ML estimates for materials that may not exist

When GeMoSe5 (R3m) is calculated with ML-r2SCAN, the resistivity ρ at 300 K is 94 μΩ·cm.
When Co5Ga (P-62m) is calculated with ML-r2SCAN, the resistivity ρ at 300 K is 10 μΩ·cm.
When C6Hf4Sc (I4/mmm) is calculated with ML-r2SCAN, the resistivity ρ at 300 K is 14 μΩ·cm.
We ran ML-r2SCAN on LaTa3 (Pnnm) and found that its resistivity ρ at 300 K is 111 μΩ·cm.
We ran ML-PBEsol on Ge4Sc5 (Pnma) and found that its resistivity ρ at 300 K is 140 μΩ·cm.
When Si3Zr5 (P63/mcm) is calculated with ML-r2SCAN, the resistivity ρ at 300 K is 40 μΩ·cm.
We ran ML-PBEsol on CuS22Ti15Zr5 (I4/m) and found that its resistivity ρ at 300 K is 123 μΩ·cm.
We ran ML-PBEsol+SOC on Li3CaSi8 (P-3m1) and found that its resistivity ρ at 300 K is 28 μΩ·cm.
We ran ML-r2SCAN on Al8Cu4Hf (I4/mmm) and found that its resistivity ρ at 300 K is 17 μΩ·cm.
When BaSr2Mg7Zn2Sn2 (R-3m) is calculated with ML-PBEsol+SOC, the resistivity ρ at 300 K is 46 μΩ·cm.
We ran ML-r2SCAN on Al3P2 (Immm) and found that its resistivity ρ at 300 K is 17 μΩ·cm.
When Sc6Ta2C7 (C2/m) is calculated with ML-r2SCAN, the resistivity ρ at 300 K is 46 μΩ·cm.
When NNi (Pmma) is calculated with ML-r2SCAN, the resistivity ρ at 300 K is 24 μΩ·cm.
We ran ML-r2SCAN on InPt6Rh3Sb18 (P21/c) and found that its resistivity ρ at 300 K is 40 μΩ·cm.
We ran ML-PBEsol on ordered Nb4Si1.5Sn1.5Te4As (P-42m) and found that its resistivity ρ at 300 K is 52 μΩ·cm.
When AuCa2Li (Fm-3m) is calculated with ML-r2SCAN, the resistivity ρ at 300 K is 16 μΩ·cm.